Estimated by a model fitted to DFT

{"compound": "Si2N2O (disilicon dinitride oxide)", "space_group": "Cmc21", "system": "Hf_Si–F_i pair", "method": "ML-estimated HSE06 hybrid DFT", "remark": "shallow levels aren't counted", "transition level ε(0/−1) measured down from the CBM [eV]": 5.53}
{"compound": "zinc-blende silicon carbide", "system": "Vac_Si–K_i pair", "method": "estimated HSE06 hybrid DFT", "remark": "shallow levels aren't counted", "transition level ε(+1/0) measured down from the CBM [eV]": 1.79}
{"compound": "ordered Hf0.5Zr0.5O2", "space_group": "Pc", "system": "Be_Zr–S_O pair, long-range-ordered alloy", "method": "ML-HSE06 hybrid DFT", "pair binding energy for Fermi level at the host's own trapped hole's level (energy released on pairing) [eV]": 4.08}
{"compound": "m-zirconia", "system": "potassium substituting for zirconium next to vanadium at an interstitial site", "method": "ML-estimated HSE06 hybrid DFT", "remark": "shallow levels aren't counted", "transition level ε(0/−1) measured from the VBM [eV]": 3.06}
{"compound": "wurtzite GaN", "space_group": "P63mc", "system": "Cd on Ga's site next to interstitial Mn", "method": "ML-estimated HSE06 hybrid DFT", "pair binding energy for EF = Ev + Eg/2 (energy released on pairing) [eV]": 1.48}
{"compound": "alpha-quartz silica", "space_group": "P3221", "system": "Cu_i–F_i pair", "method": "ML-predicted HSE06 hybrid DFT", "pair binding energy for p-type limit, EF = Ev (energy released on pairing) [eV]": -0.33}
{"compound": "2H-molybdenum disulfide", "system": "F_S–Mg_Mo pair", "method": "estimated HSE06 hybrid DFT", "pair binding energy for neutral pair from neutral constituents (energy released on pairing) [eV]": 2.15}
{"compound": "monoclinic HfO2", "space_group": "P21/c", "system": "N on O's site next to interstitial Fe", "method": "ML-predicted HSE06 hybrid DFT", "remark": "shallow levels aren't counted", "transition level ε(−1/−3) measured from the VBM [eV]": 5.65}
{"compound": "rutile germanium dioxide", "space_group": "P42/mnm", "system": "Fe_i diffusion, neutral charge state", "method": "surrogate r2SCAN meta-GGA", "migration barrier [eV]": 0.42}
{"compound": "CuAu-I ordered In0.5Ga0.5As", "system": "Zn_In–Zr_In pair, long-range-ordered alloy", "method": "ML-estimated HSE06 hybrid DFT", "pair binding energy for neutral pair from neutral constituents (energy released on pairing) [eV]": 0.89}
{"compound": "InGaZnO4 (IGZO)", "space_group": "P2/m", "system": "Vac_In–Co_i pair, long-range-ordered alloy", "method": "surrogate HSE06 hybrid DFT", "remark": "shallow levels aren't counted", "transition level ε(+2/+1) measured from the VBM [eV]": 0.42}
{"compound": "Al2O3", "space_group": "C2/m", "system": "Sr migration by the interstitial mechanism, θ-phase, charge +2", "method": "estimated r2SCAN meta-GGA", "migration barrier [eV]": 1.09}
{"compound": "rutile SnO2", "space_group": "P42/mnm", "system": "C on O's site next to Zn on Sn's site", "method": "estimated HSE06 hybrid DFT", "pair binding energy for (C_O-Zn_Sn)^+2 from C_O^+4 + Zn_Sn^-2 (energy released on pairing) [eV]": 4.84}
{"compound": "wurtzite beryllium oxide", "space_group": "P63mc", "system": "F_O–Nb_Be pair", "method": "estimated HSE06 hybrid DFT", "pair binding energy for (F_O-Nb_Be)^-3 from F_O^-1 + Nb_Be^-2 (energy released on pairing) [eV]": 2.86}
{"compound": "cubic Y2O3", "space_group": "Ia-3", "system": "Cl on O's site next to W on Y's site", "method": "ML-predicted HSE06 hybrid DFT", "pair binding energy for (Cl_O-W_Y)^-3 from Cl_O^-1 + W_Y^-2 (energy released on pairing) [eV]": 1.62}
{"compound": "orthorhombic nickel monosilicide", "space_group": "Pnma", "system": "H_i diffusion", "method": "ML-r2SCAN meta-GGA", "migration barrier [eV]": 0.49}
{"compound": "hafnon (hafnium silicate)", "system": "Al_Hf–Zr_Hf pair", "method": "surrogate HSE06 hybrid DFT", "remark": "shallow levels aren't counted", "transition level ε(0/−1) measured down from the CBM [eV]": 6.45}
{"compound": "beta-Si3N4", "space_group": "P63/m", "system": "Mg on Si's site next to Zr on Si's site", "method": "ML-estimated HSE06 hybrid DFT", "pair binding energy for n-type limit, EF = Ec (energy released on pairing) [eV]": -1.87}
{"compound": "bixbyite indium oxide", "space_group": "Ia-3", "system": "Vac_In–Na_i pair", "method": "ML-estimated HSE06 hybrid DFT", "pair binding energy for n-type limit, EF = Ec (energy released on pairing) [eV]": 2.45}
{"compound": "AlN (aluminum nitride)", "system": "Na_Al–O_N pair", "method": "estimated HSE06 hybrid DFT", "pair binding energy for (Na_Al-O_N)^-1 from Na_Al^-2 + O_N^+1 (energy released on pairing) [eV]": 2.22}
{"compound": "hexagonal boron nitride", "system": "Cl_N–Li_B pair", "method": "ML-estimated HSE06 hybrid DFT", "pair binding energy for (Cl_N-Li_B)^0 from Cl_N^+2 + Li_B^-2 (energy released on pairing) [eV]": 4.61}
{"compound": "β-gallium oxide", "system": "Mn_Ga–Si_O pair", "method": "ML-predicted HSE06 hybrid DFT", "pair binding energy for (Mn_Ga-Si_O)^+5 from Mn_Ga^+1 + Si_O^+4 (energy released on pairing) [eV]": -0.04}
{"compound": "rhombohedral lanthanum aluminate", "space_group": "R-3c", "system": "Mn_i diffusion, 1+ charge state", "method": "ML-predicted HSE06 hybrid DFT", "migration barrier [eV]": 1.3}
{"compound": "ZrSiO4 (zirconium silicate)", "space_group": "I41/amd", "system": "Vac_Zr–Vac_Zr pair", "method": "ML-HSE06 hybrid DFT", "pair binding energy for neutral pair from neutral constituents (energy released on pairing) [eV]": 1.85}
{"compound": "Si (silicon)", "system": "C_i–Mn_i pair", "method": "ML-estimated HSE06 hybrid DFT", "pair binding energy for p-type limit, EF = Ev (energy released on pairing) [eV]": 1.4}
{"compound": "α-tin monoxide", "space_group": "P4/nmm", "system": "C_O–C_O pair", "method": "ML-HSE06 hybrid DFT", "pair binding energy for p-type limit, EF = Ev (energy released on pairing) [eV]": 1.77}
{"compound": "InP (indium phosphide)", "system": "Ge_In–Cr_i pair", "method": "estimated HSE06 hybrid DFT", "pair binding energy for (Ge_In-Cr_i)^+2 from Ge_In^+1 + Cr_i^+1 (energy released on pairing) [eV]": -0.23}
{"compound": "cuprite cuprous oxide", "space_group": "Pn-3m", "system": "Sr_i diffusion, 2+ charge state", "method": "estimated HSE06 hybrid DFT", "migration barrier [eV]": 0.48}
{"compound": "cubic scandium oxide", "system": "Cd_Sc–H_i pair", "method": "surrogate HSE06 hybrid DFT", "pair binding energy for (Cd_Sc-H_i)^+1 from Cd_Sc^0 + H_i^+1 (energy released on pairing) [eV]": 0.26}
{"compound": "ordered zinc-blende Si0.5Ge0.5", "space_group": "F-43m", "system": "Cr_i diffusion, 2+ charge state", "method": "estimated r2SCAN meta-GGA", "migration barrier [eV]": 0.76}
{"compound": "2H-tungsten diselenide", "system": "Ge_W–Cu_i pair", "method": "ML-estimated HSE06 hybrid DFT", "pair binding energy for neutral pair from neutral constituents (energy released on pairing) [eV]": 1.45}
{"compound": "tetragonal strontium titanate", "space_group": "I4/mcm", "system": "C_O–Fe_Ti pair", "method": "surrogate HSE06 hybrid DFT", "remark": "shallow levels aren't counted", "transition level ε(+7/+6) measured from the VBM [eV]": 0.31}